# Output of a DFT surrogate for materials that may not exist (not simulated directly)

Formula & Symmetry & Case & Functional & Surface formation energy [J/m^2] \\
\hline
V$_{4}$TaRu$_{5}$ & No. 123 & (001) surface & ML-DFT-r2SCAN & 2.73 \\